These calculated values have been blurred a little, so none is exact

Q: What does approximate HSE06 hybrid DFT give for the (Mg$_{\mathrm{Hf}}$–Sn$_{\mathrm{Hf}}$) defect complex in m-HfO$_2$?
A: The transition level above valence band (0/-2) is 1.19 eV.

Q: What does approximate HSE06 hybrid DFT give for the (Si$_{\mathrm{Ga}}$–Sn$_{\mathrm{In}}$) defect complex in CuAu-I ordered GaInAs$_2$ (compositionally ordered alloy)?
A: The binding energy (positive if they attract) (Fermi level at the conduction band's bottom) is -0.49 eV.

Q: What does approximate HSE06 hybrid DFT give for the (S$_{\mathrm{O}}$–Sn$_{\mathrm{Si}}$) defect complex in α-quartz SiO$_2$ in P3$_2$21 (remark: S_O–Sn_Si(+3) may not be converged; S_O(+2) may not be converged; the host may rearrange around S_O(+2))?
A: The binding energy (positive if they attract) (S_O(+2) + Sn_Si(0) + h⁺ → S_O–Sn_Si(+3)) is 3.25 eV.

Q: What does approximate HSE06 hybrid DFT give for the (V$_{\mathrm{Si}}$–H$_{\mathrm{i}}$) defect complex in 4H-SiC (remark: v_Si–H_i can rearrange into a lower defect; v_Si can rearrange into a lower defect)?
A: The binding energy (positive if they attract) (v_Si(-1) + H_i(-1) → v_Si–H_i(-2)) is 3.96 eV.